A machine-learned model estimated all of the following values to approximate the stated functional; they are not calculations or measurements. Some random noise has been added.

Property: pairing energy (neutral pair from neutral constituents, energy cost of separating the pair); system: a pair made of a hafnium interstitial defect and cobalt substituting for titanium in tetragonal STO; surrogate HSE06 hybrid DFT value: 6.6 eV.
For the vacancy-silver pair ($\mathrm{V_{Ga}}$–$\mathrm{Ag_{i}}$) in GaSb-I, surrogate HSE06 hybrid DFT gives the E$_{bind}$ (neutral defects, energy cost of separating the pair) as 2.33 eV.
If you need the association energy for neutral pair from neutral constituents (positive means attraction) for the O$_\text{N}$–Sc$_\text{Si}$ center in β-N$_4$Si$_3$, surrogate HSE06 hybrid DFT gives 5.40 eV.
Surrogate HSE06 hybrid DFT predicts the binding energy (energy cost of separating the pair) for neutral pair from neutral constituents for Ni_{Al}–Pt_{i} in rhombohedral LaAlO3 (No. 167) to be 0.8 eV.
For P_Y-P_Y in C-type yttrium sesquioxide, we find the surrogate HSE06 hybrid DFT Eb for neutral defects (isolated defects minus complex) to be 2.08 eV.
The table lists the surrogate HSE06 hybrid DFT pairing energy (neutral defects, > 0 is attractive) for Br on S's site next to Sr on Zn's site in zinc-blende ZnS (F-43m) as about 0.6 eV.
We report the surrogate HSE06 hybrid DFT association energy for neutral pair from neutral constituents (energy released on pairing) for a vacancy of S next to Fe on W's site in 2H-WS2 (P63/mmc) as 1.4 eV.
